Output of a DFT surrogate for known or invented materials:

When Zn₆InCr (R3̄m) is calculated with ML-r2SCAN, the interband ε2 (3 eV) is 16.4.

When Y₁₅Mn₁₀Co₈Rh₃ (Amm2) is calculated with ML-r2SCAN, the interband ε2 (3 eV) is 13.3.

We ran ML-r2SCAN on NiFeY₄ (Fddd) and found that its interband ε2 (3 eV) is 11.7.

When Mg3Rh2RuIn3 (P-62m) is calculated with ML-r2SCAN, the interband ε2 (3 eV) is 12.0.

We ran ML-r2SCAN on Mn6Al2Sn (C2/m) and found that its interband ε2 (3 eV) is 14.1.

We ran ML-r2SCAN on BaRuCuP (P4/nmm) and found that its interband ε2 (3 eV) is 8.7.

When CuAgGa₂ (R3m) is calculated with ML-r2SCAN, the interband ε2 (3 eV) is 9.5.

We ran ML-r2SCAN on Ni₉RuAl₂ (P4/mmm) and found that its interband ε2 (3 eV) is 12.7.

We ran ML-r2SCAN on AgRhSe4 (C2/m) and found that its interband ε2 (3 eV) is 12.7.

When Zr₃Ga₇Co₂Si₇Ni₂Ge₃ (P6̄) is calculated with ML-r2SCAN, the interband ε2 (3 eV) is 22.8.

When Y₃ScTiN₄ (P6̄2m) is calculated with ML-r2SCAN, the interband ε2 (3 eV) is 4.46.

We ran ML-r2SCAN on Ca₃Pd₂Cu₇ (R3̄m) and found that its interband ε2 (3 eV) is 8.2.

When Sr2La2Mg9As2Au8 (C2/m) is calculated with ML-r2SCAN, the interband ε2 (3 eV) is 9.5.

We ran ML-r2SCAN on NbGa₂Mg (I4̄m2) and found that its interband ε2 (3 eV) is 19.3.

When RuIr3Zn12 (P-6m2) is calculated with ML-r2SCAN, the interband ε2 (3 eV) is 11.9.

We ran ML-r2SCAN on BaSb7Zn5 (Imm2) and found that its interband ε2 (3 eV) is 15.3.

When SrCo₂P₂ (I4/mmm) is calculated with ML-r2SCAN, the interband ε2 (3 eV) is 6.78.

We ran ML-r2SCAN on Sr₂Ni₄Ge₃As (P4mm) and found that its interband ε2 (3 eV) is 8.4.

We ran ML-r2SCAN on W₆Mo (R3̄) and found that its interband ε2 (3 eV) is 21.8.

When Zn₂N (R3̄m) is calculated with ML-r2SCAN, the interband ε2 (3 eV) is 7.45.

We ran ML-r2SCAN on Mn3Nb5SiSn3 (P-4m2) and found that its interband ε2 (3 eV) is 17.8.

We ran ML-r2SCAN on HfV6Sn6 (P6/mmm) and found that its interband ε2 (3 eV) is 14.8.

When LaSc₂Zn₃ (P6/mmm) is calculated with ML-r2SCAN, the interband ε2 (3 eV) is 9.2.

We ran ML-r2SCAN on V₃Ni₂Pd₂P₄ (Pm) and found that its interband ε2 (3 eV) is 13.9.